ML estimates for possibly hypothetical materials (not first-principles results):

ML-r2SCAN predicts that amorphous Co0.82C0.1B0.08 (remark: a learned potential made the glass) has a mean bond length of 2.413 Å.
ML-r2SCAN+rVV10 gives RbAgPuCl6 (P-31c) a distance to the next conduction band of its spin of 0.00 eV.
ML-r2SCAN+rVV10 gives Mg4PtTe2Cl (P2/m) an estimated band gap with spin-orbit coupling of 0.00 eV.
ML-r2SCAN+U+rVV10 shifted to the HSE06 gap gives Hg3MnO2Cl6 (P-3m1) an onset of direct absorption at 10 per μm of 3.39 eV.
ML-r2SCAN+U and HSE06 predicts that MgCoTiO4 (Pnma) has a strongest infrared line of 392 cm-1.
ML-r2SCAN shifted to the HSE06 gap gives BaSO4 (P6422) a refractive index at long wavelengths of 1.549.
ML-r2SCAN gives UWRh4 (F-43m) a permittivity at 633 nm (ε1) of -6.0.
ML-r2SCAN gives NaMgHg (Cc) an elastic constant (C13) of 18 GPa.
ML-r2SCAN predicts that Sr12Zn6Ga (Im-3) has a hydrostatic bulk modulus of 19 GPa.
ML-r2SCAN gives Fe4As9Pd5Au10 (P1) a states at Fermi level of 0.376 per eV per atom.
ML-r2SCAN predicts that Zr8Ni4IrPt2 (P4/mcc) has a reflectance (633 nm) of 56.6 %.
ML-HSE06, on the structure from r2SCAN+U, of the electrons alone, at long wavelengths predicts that Ga3VO6 (R-3) has a birefringence of 0.029.
ML-r2SCAN predicts that Ba3NiCu2Al6 (I4/mmm) has a sunlight absorbed by an opaque piece of 45.3 %.
ML-r2SCAN+rVV10 gives TiSn5Te4 (I4/mmm) a states at Fermi level with spin-orbit coupling of 0.265 per eV per atom.
ML-r2SCAN gives VSi (P213) a largest longitudinal g of 18 mV m/N.
ML-r2SCAN+rVV10 gives TlCu3S2 (C2/m) a distance to the next conduction band of its spin of 0.33 eV.
ML-r2SCAN+rVV10 gives fcc Al(111) on cubic RbCaF3(100) an interface dipole of 2.28 eV.
ML-r2SCAN predicts that Ba2SrAg3 (Fmmm) has a highest plasma frequency of 3.70 eV.
ML-r2SCAN+rVV10 predicts that Ag4ZnBi2 (R-3m) has a states at the Fermi level of 0.279 per eV per atom.
ML-r2SCAN predicts that IrPd7P2 (I4/mmm) has a cohesive energy of 4.54 eV/atom.
ML-r2SCAN gives Cu3GaO3 (P1) a largest atomic moment of 0.53 μB.
ML-r2SCAN gives Ti9Al4Bi3NO10 (P-3m1) a lowest plasmon of 12.4 eV.
ML-r2SCAN gives Sr3Zn5Pd2 (Pmmn) a reflectance (650 nm) of 66.0 %.
ML-r2SCAN+rVV10 predicts that Rb2B2Se7 (C2/c) has a vibrational free energy (200 K) of 9.3 meV/atom.